Machine-learning estimates, not calculations

At the ML-estimated hybrid DFT (HSE06) level, a pair made of interstitial vanadium and a Be substitutional on Al in wurtzite aluminium nitride shows a complex binding energy (energy released on pairing) for Be_Al^{-} + vanadium_i^{0} ⇌ (Be_Al-vanadium_i)^{-} of 0.65 eV. According to ML-predicted HSE06, C on Al's site next to interstitial Co in alpha-Al2O3 has a charge-conserving binding energy for C_Al(+1) + Co_i(+1) → C_Al–Co_i(+2) of 1.42 eV. At the ML-predicted HSE06 level, the Al_C-O_C pair in 4H-SiC [P63mc] shows a charge-neutral pair binding energy of 2.28 eV. According to ML-DFT-HSE06, Li on Ga's site next to interstitial vanadium (V, which isn't a vacancy) in β-Ga2O3 [C2/m] has a binding energy (positive if they attract) (between neutral defects) of 6.8 eV. At the ML-predicted HSE06 level, the first-neighbour pair formed by one Ta atom in place of a host Zr atom and the Ta_Zr substitutional defect in monoclinic ZrO2 shows a pair binding energy for a Fermi level at mid-gap of -0.11 eV. According to ML-predicted HSE06, a complex of As occupying one C site and one Ga atom in place of a host C atom at nearest-neighbour separation in diamond (C) has a binding energy of the complex formed via As_C(+1) + Ga_C(-1) → As_C–Ga_C(0) of -0.26 eV. At the ML-estimated HSE06 level, Cl on As's site next to P on Al's site in zinc-blende AlAs shows a defect-pair binding energy for Cl_As(+1) + P_Al(0) → Cl_As–P_Al(+1) of 1.48 eV. At the estimated HSE06 level, Ta substituting for La next to Ti substituting for La in hexagonal La2O3 shows an energy lowering upon pairing, Ta_La(+1) + Ti_La(0) → Ta_La–Ti_La(+1) of 0.51 eV. According to estimated HSE06, Al on the Ge site next to Te replacing a Ge atom in diamond-cubic Ge [Fd-3m] has a binding energy at E_F = the conduction band's bottom of 0.84 eV. At the ML-HSE06 level, the V_Ga defect and Y at a site normally held by Ga on neighbouring sites in InGaZnO4 [P2/m] (an ordered alloy) shows a binding energy (positive if they attract) (between neutral defects) of 0.7 eV. According to ML-predicted HSE06, P at a site normally held by O next to Zr occupying one Hf site in monoclinic HfO2 [P21/c] has a binding energy (positive if they attract) (P_O(+1) + Zr_Hf(0) → P_O–Zr_Hf(+1)) of 0.08 eV. According to estimated HSE06, As on N's site next to La on Si's site in β-Si3N4 has a binding energy (positive if they attract) (As_N(0) + La_Si(-1) → As_N–La_Si(-1)) of 0.02 eV. At the ML-predicted HSE06 level, a complex of Mg replacing a B atom and a vacancy on the B site in bulk hexagonal BN shows a reaction energy gain for Mg_B(+1) + v_B(0) → Mg_B–v_B(+1) of 4 eV. According to ML-estimated HSE06, Lu on Zn's site next to Na on Zn's site in wurtzite ZnO has a binding energy (positive if they attract) (Lu_Zn(+1) + Na_Zn(-1) → Lu_Zn–Na_Zn(0)) of 0.51 eV. According to surrogate HSE06, a single Ta atom replacing Al and N at a site normally held by O on neighbouring sites in rhombohedral LaAlO3 [R-3c] has a binding energy of the complex formed via N_O(-1) + Ta_Al(+1) → N_O–Ta_Al(0) of 0.55 eV. At the surrogate HSE06 level, the nearest-neighbour configuration of Ge occupying one Mg site and substitutional C on the Mg site in MgO [Fm-3m] shows an energy released by the reaction C_Mg(+1) + Ge_Mg(0) → C_Mg–Ge_Mg(+1) of 2.34 eV. According to surrogate HSE06, substitutional P on the O site next to one C atom in an interstitial position in quartz (SiO2) [P3221] has a binding energy (positive if they attract) (P_O(+1) + C_i(+2) → P_O–C_i(+3)) of 0.86 eV. At the estimated HSE06 level, the 1NN complex of a single Te atom replacing As with one Si atom in place of a host As atom in cubic GaAs shows a binding energy of the pair in charge state 0 of 0.28 eV. At the surrogate HSE06 level, the B_Ti-F_O pair in rutile TiO2 shows a binding energy, neutral complex from neutral partners of 2.91 eV. According to ML-hybrid DFT (HSE06), a pair made of a Mg dopant on a Sc site and a vanadium interstitial in bixbyite Sc2O3 has a binding energy Eb (Fermi energy at the conduction band edge, energy cost of separating the pair) of 0.02 eV. At the estimated HSE06 level, the W-on-Ga substitution immediately neighbouring one C atom in an interstitial position in hexagonal GaN shows a stabilization energy of the pair in W_Ga(0) + C_i(-1) → W_Ga–C_i(-1) of 2.11 eV. At the surrogate HSE06 level, boron in place of one silicon atom next to palladium at a germanium site in SiGe, ordered as zinc blende (the real alloy is random) shows a binding energy associated with B_Si(-1) + Pd_Ge(-1) → B_Si–Pd_Ge(-2) of -0.3 eV. At the ML-estimated HSE06 level, an extra Na atom between lattice sites adjacent to a vacancy on the Si sublattice in diamond cubic Si [Fd-3m] shows a neutral complex dissociation energy of 1.45 eV. According to ML-estimated HSE06, Be on B's site next to Cu on B's site in zinc-blende BAs has a binding energy in the neutral charge state of 0.6 eV.